ML-r2SCAN gives AgCu2Mg4 (I4/mmm, no. 139) a bulk modulus of 69 GPa. ML-r2SCAN+rVV10 with HSE06 band edges predicts that the NbSe2–ML α-In2Se3 (tetrahedral In down) interface (remark: this method failed a lab check) has a φBn of 1.34 eV. ML-r2SCAN+rVV10 gives non-crystalline 73.4SnO2·18.4Ga2O3·8.2In2O3 (remark: a learned potential made the glass) a formation energy of -1.81 eV/atom. ML-r2SCAN gives Sc2Mg2Ag2AuIn (Pm, no. 6) a bulk modulus of 82 GPa. ML-DD-RSH-CAM predicts that Bi vacancy in InAl2BiSb2 (I-4m2) (remark: further charges may be stable) has a (0/-) charge transition level above the VBM of 0.58 eV. ML-r2SCAN+rVV10 with HSE06 band edges gives a vacancy on the Te sublattice (V_Te) in TeS2 (R-3m, no. 166) (Δμ at the growth limit of lowest defect ΔHf) (remark: further charges may be stable) a formation energy ΔEf with the Fermi level at the center of the bandgap of 0.81 eV. an ML model of a dielectric-dependent hybrid with spin–orbit coupling predicts that NaNbO3/Sr0.5Pb0.5HfO3 on KNbO3(001) (remark: this method failed a lab check) has a valence band offset (NaNbO3 relative to Sr0.5Pb0.5HfO3) of -0.73 eV. ML-r2SCAN predicts that LaPd4Te2 (P42/mnm) has a room-temperature resistivity of 74 μΩ·cm. ML-r2SCAN+rVV10 gives a TiC (100)/Zr5Te4 (100) stack, lattice match 2 (remark: this method failed a lab check) an ideal work of separation (W_sep) of 0.86 J/m². ML-r2SCAN gives Sr and S on each other's sites in SrS3 (Pc) (charge: 0) a site-exchange energy for two neighboring atoms of 2.75 eV. ML-r2SCAN+U gives Ti2Rb2O7 (P1, no. 1) (remark: without LO-TO splitting) a top zone-centre optical mode of 1100 1/cm. ML-r2SCAN gives La3ZrN4 (P2/c, no. 13) a bulk modulus of 151 GPa. ML-r2SCAN predicts that SrMg2Ir (041) (Cmcm, no. 63) has a work function φ of 2.86 eV. ML-r2SCAN predicts that In3Al on an a-ZrO2 substrate (remark: a learned potential made the glass; this method failed a lab check) has an effective gate work function φm,eff of 3.82 eV. ML-r2SCAN with HSE06 band edges gives TaNi3 on H-terminated diamond(111) (remark: this method failed a lab check) a φBn of 4.64 eV. ML-PBEsol with spin–orbit coupling predicts that Ca4Mg2Mo3O12 (I4/mmm) has a room-temperature resistivity of 59 μΩ·cm. ML-r2SCAN with HSE06's shift gives non-crystalline Zn36P13Se51 (remark: a learned potential made the glass; this method failed a lab check) a predicted Tauc gap energy ET of 2.06 eV. ML-r2SCAN with hybrid band edges gives amorphous Si0.8Al0.2O1.38P0.35 on 3C-SiC (remark: a learned potential made the glass; this method failed a lab check) a conduction band offset (Si0.8Al0.2O1.38P0.35 relative to 3C-SiC) of 3.41 eV. ML-HSE06 gives a Sr-on-Ca substitution (Sr_Ca) in CaBi2O4 (C2/m, no. 12) (remark: further charges may be stable) a (+/0) charge transition level above the VBM of 0.46 eV. ML-r2SCANh predicts that Er2O2Te (I4/mmm) has an ε(0) of 23.1. ML-r2SCAN gives Ag3VO4 (R-3, no. 148) (at T = 300 K) a phonon thermal conductivity of the isotopically pure crystal of 0.75 W/m·K. ML-r2SCAN+rVV10 with HSE06 band edges gives a S interstitial defect (S_i) in InP (P63mc, no. 186) (Δμ at the growth limit of lowest defect ΔHf) (remark: further charges may be stable) a formation energy ΔEf with the Fermi level at the center of the bandgap of 2.10 eV. ML-HSE06 predicts that a Si-on-As substitution (Si_As) in ordered CdGeAs1.5P0.5 (C2, no. 5) (remark: further charges may be stable) has a (0/-) charge transition level above the VBM of 0.09 eV. ML-HSE06 predicts that KLiTlCl3 (Cm, no. 8) has a predicted energy band gap of 4.74 eV. ML-r2SCAN+rVV10 gives amorphous Sn63Zn15Al13Ge9 oxide (remark: a learned potential made the glass) a formation energy of -1.89 eV/atom. ML-HSE06 gives a N-on-Se substitution (N_Se) in BaAsSe3 (P21/c, no. 14) (remark: further charges may be stable) a (+/0) charge transition level above the VBM of 0.72 eV. ML-HSE06 predicts that SrZr10Ge3O27 (P-1) has a predicted energy band gap of 5.50 eV. ML-HSE06 with spin–orbit coupling predicts that the interface of Hg0.375Cd0.625S with InAs0.4375P0.5625, coherently strained to (001)-oriented InP (remark: this method failed a lab check) has a valence band offset (Hg0.375Cd0.625S relative to InAs0.4375P0.5625) of -0.80 eV. ML-HSE06 gives a C-on-As substitution (C_As) in ordered In0.25Ga0.75As (P-43m, no. 215) (remark: further charges may be stable) a (0/-) charge transition level above the VBM of 0.04 eV. ML-r2SCAN with HSE06 band edges predicts that an O self-interstitial (O_i) in Zn2GeO4 (Imma, no. 74) (remark: further charges may be stable) has a (+/0) charge transition level above the VBM of 0.96 eV. ML-r2SCAN+rVV10 with HSE06 band edges gives BaSiN2 (010) on a RbLaO2 (10-14) substrate a valence band offset (BaSiN2 relative to RbLaO2) of 1.76 eV. ML-HSE06 with spin-orbit coupling where it matters, averaged at 300 K, over all directions predicts that La3InN4 (I4/mmm, no. 139) has a ⟨mh*⟩ (HSE06) of 0.66 m₀.